Surrogate-model predictions

surrogate r2SCAN predicts that migration of interstitial copper in Al2O3 (C2/m) (θ-phase, charge +2) has a rate-limiting migration barrier of 0.28 eV.
estimated HSE06 gives Mg on Ge's site next to Ta on Ge's site in rutile GeO2 (P42/mnm) (remark: shallow levels aren't counted) a transition level above valence band (+1/0) of 0.45 eV.
ML-r2SCAN gives Ti(i) in the +4 charge state in AlN (P63mc) (wurtzite) a migration barrier of 2.13 eV.
ML-HSE06 predicts that a C_O substitution beside aluminum substituting for titanium in rutile TiO2 (P42/mnm) (remark: shallow levels aren't counted) has a transition level above valence band (+3/-3) of 2.77 eV.
surrogate HSE06 predicts that the P_Mo substitutional defect next to the Ge_Mo substitutional defect in molybdenite (MoS2) (P63/mmc) has a binding energy for Ge_Mo(0) + P_Mo(0) → Ge_Mo–P_Mo(0) of 0.18 eV.
ML-estimated HSE06 predicts that the nearest-neighbour pair of an empty O lattice site and Mn occupying one La site in hexagonal La2O3 (remark: shallow levels aren't counted) has a -3/-4 transition level relative to the CBM (downward) of 0.21 eV.
ML-predicted HSE06 gives the Ag_Cu-Cl_i complex in cuprite Cu2O an association energy for Ag_Cu(0) + Cl_i(+1) → Ag_Cu–Cl_i(+1) of 0.24 eV.
estimated HSE06 predicts that the nearest-neighbour pair of substitutional Au on the Si site and Cr occupying one Ge site in SiGe, ordered as zinc blende (the real alloy is random) has a binding energy of the -1 complex of 0.89 eV.
estimated HSE06 predicts that a missing O atom paired with an extra, interstitial K atom in bixbyite In2O3 (Ia-3) has a neutral binding energy of -0.03 eV.
surrogate r2SCAN predicts that Ti(i)(+3) in Si3N4 (P63/m) (β-phase) has a rate-limiting migration barrier of 0.64 eV.
ML-predicted HSE06 predicts that B in place of one Si atom paired with Te replacing a Si atom in 4H-SiC has a binding energy of the pair in charge state +1 of 1.1 eV.
estimated HSE06 gives the interstitial Au atom in the -1 charge state in zinc-blende InP a rate-limiting migration barrier of 0.75 eV.
ML-HSE06 predicts that the Si_Be-H_i complex in wurtzite BeO has an energy lowering upon pairing, Si_Be(-2) + H_i(-1) → Si_Be–H_i(-3) of 0.54 eV.
ML-HSE06 gives substitutional germanium on the tin sublattice beside germanium replacing a tin atom in rutile SnO2 (remark: shallow levels aren't counted) a transition level for +1/0 relative to the VBM of 0.52 eV.
estimated HSE06 gives a nitrogen interstitial beside rhenium in place of one gallium atom in wurtzite GaN (remark: shallow levels aren't counted) a transition level above valence band (+3/+2) of 0.54 eV.
ML-predicted HSE06 gives a complex of a missing hafnium atom and a beryllium interstitial in HfO2 (Pca21) an energy lowering upon pairing, v_Hf(-2) + Be_i(+2) → v_Hf–Be_i(0) of 2.97 eV.
surrogate r2SCAN predicts that La_Ti with a neighbouring V_Ti in TiN (rock-salt) has an activation energy for migration of 4.19 eV.
estimated r2SCAN gives Cl_C with a neighbouring V_C with charge +1 in diamond a long-range migration barrier of 6.92 eV.
surrogate HSE06 gives Ni on Mg's site next to Sr on Mg's site in rock-salt MgO a complex binding energy, Ni_Mg(-1) + Sr_Mg(0) → Ni_Mg–Sr_Mg(-1) of 0.21 eV.
ML-estimated HSE06 predicts that a vacancy on the As sublattice immediately neighbouring Ti occupying one Ga site in ZB GaAs has a stabilization energy of the pair in Ti_Ga(0) + v_As(-1) + e⁻ → Ti_Ga–v_As(-2) of 0.8 eV.
estimated HSE06 gives Ti substituting for Hf as a nearest neighbour of the Sr-on-Hf substitution in HfZrO4 (Pc) (an ordered alloy) a fixed-charge binding energy for Sr_Hf(-2) + Ti_Hf(0) → Sr_Hf–Ti_Hf(-2) of 0.35 eV.
estimated HSE06 predicts that the La_Sr-Sb_Sr complex in tetragonal SrTiO3 (I4/mcm) (remark: shallow levels aren't counted) has a transition level above valence band (+2/0) of 3.19 eV.
ML-HSE06 gives a complex of an extra, interstitial H atom and a Ni interstitial in monoclinic ZrO2 a neutral-state association energy of 1.04 eV.
ML-estimated HSE06 predicts that N on O's site next to interstitial Fe in fluorite CeO2 has a charge-neutral pair binding energy of 1.95 eV.